Rough figures, taken from calculations and perturbed at random

[approximate HSE06] monoclinic Ga2O3, (Ge_Ga + S_O) complex: binding energy (positive if they attract) (Ge_Ga(+1) + S_O(0) → Ge_Ga–S_O(+1)) = -0.14 eV
[approximate HSE06] AlN, Zr_Al: transition level above valence band (0/-1) = 4.96 eV